crystal	symmetry	system	functional	remark	result
Rh	Fm-3m	dilute Hf solute	ML-r²SCAN	-	heat of solution from its element -2.62 eV
TiS3 monolayer supported on Zn (0001)	-	-	ML-r²SCAN+rVV10	-	unrelaxed work of separation 0.50 J/m²
Cd3ZnTe4	I-42m	Na on Cd's site	an ML model of the study of a defect (r²SCAN+rVV10, against HSE06's band edges)	further charges may be stable	defect's formation energy in mid-gap, under the growth that favours it 0.44 eV
Ba2PtN	Cmcm	Pt–Ba antisite pair, charge: 0	ML-r²SCAN	-	energy to exchange two nearby atoms 4.31 eV
C12H10Cl2PbN2	P-1	-	ML-r²SCAN+rVV10	-	hole mass 4.6 m_e
a-Si21.7Al13.2Y2.3Ti1.6O44.1N17.1	-	-	ML-r²SCAN	a learned potential made the glass	predicted gap with tail states 2.67 eV
Cs3Ni2Se4	P-1	-	ML-r²SCAN	-	shear modulus 7.6 GPa
nickel diantimonide	P63/mmc	-	ML-r²SCAN	-	formation energy -0.10 eV/atom
BaTiO3–NaxAg1−xTaO3 (x = 0.5) heterointerface, pseudomorphic on SrTiO3(001)	-	-	an ML model of a dielectric-dependent hybrid + spin-orbit coupling	this method failed a lab check	hole barrier from the first layer into the second -0.11 eV
Na3SbO3	I-43m	Cl on O's site	ML-HSE06	further charges may be stable	transition level above valence band (+1/0) 2.03 eV
Zn3TeS2	Cc	-	ML-HSE06	-	predicted band gap 2.64 eV
Fe (110) on top of BeO (10−10)	-	-	ML-r²SCAN+rVV10	this method failed a lab check	work of separation 1.09 J/m²
SmVBi3	Pbcm	-	ML-PBEsol	-	shear modulus 34.4 GPa
Fe2Al2Si3	Cmcm	-	ML-r²SCAN	-	formation energy -0.15 eV/atom
a-Te-Sc-S-Ge (8 at.% Sc, 8 at.% S and 7 at.% Ge, balance Te)	-	-	ML-r²SCAN+D3	a learned potential made the glass	predicted gap without tail states 1.00 eV
crystalline Mo3Ni electrode on a-HfO2	-	-	ML-r²SCAN	a learned potential made the glass	unrelaxed work of separation 2.61 J/m²